MnNb3Ta4 (space group No. 123)
functional: ML-DFT-r2SCAN
lowest plasma frequency: 4.78 eV

Rh3OsSnTi2Ta (space group No. 164)
functional: ML-DFT-r2SCAN
lowest plasma frequency: 2.27 eV

Ba2MoZn4Al3 (space group P-4m2)
functional: ML-DFT-r2SCAN
lowest plasma frequency: 1.71 eV

HfCuKTeSe2 (space group No. 11)
functional: ML-r2SCAN+rVV10
lowest plasma frequency: 0.04 eV

GaZn2MgY4 (space group No. 166)
functional: ML-DFT-r2SCAN
lowest plasma frequency: 3.05 eV

Zr6AlSb (space group P4/mmm)
functional: ML-DFT-r2SCAN
lowest plasma frequency: 3.19 eV

Pd2Ni2Al4Sr (space group No. 191)
functional: ML-DFT-r2SCAN
lowest plasma frequency: 3.51 eV

AgAu3Ca (space group No. 129)
functional: ML-DFT-r2SCAN
lowest plasma frequency: 4.36 eV

NbNiAl2 (space group P4/mmm)
functional: ML-DFT-r2SCAN
lowest plasma frequency: 4.14 eV

Ca2AgSn8 (space group P4/mmm)
functional: ML-DFT-r2SCAN
lowest plasma frequency: 5.09 eV

Ti4NbRh5 (space group P4/mmm)
functional: ML-DFT-r2SCAN
lowest plasma frequency: 3.15 eV

ZnPdCaB2 (space group No. 119)
functional: ML-DFT-r2SCAN
lowest plasma frequency: 4.75 eV